Surrogate-model predictions for known or invented materials (not simulated directly)

[ML-r2SCAN+rVV10] Mg9Ni27CsTe18 (P-6m2): E_coh per atom = 3.85 eV per atom
[ML-r²SCAN] Cu20Sn3 (R3m): E_coh per atom = 3.77 eV per atom
[ML-r²SCAN] Br7O (P21/m): E_coh per atom = 1.67 eV per atom
[ML-r²SCAN] Co2ZrTaLi2Si2 (P-4m2): E_coh per atom = 4.84 eV per atom
[ML-r²SCAN] Ir2NbCo3 (Cmmm): E_coh per atom = 5.98 eV per atom
[ML-r2SCAN+rVV10] AlZnCdAgS4 (I-4): E_coh per atom = 3.63 eV per atom
[ML-r²SCAN] Ga5Ru6Sb (Immm): E_coh per atom = 4.83 eV per atom
[ML-r²SCAN] Ca3Sr3Si2O10 (C2221): E_coh per atom = 6.01 eV per atom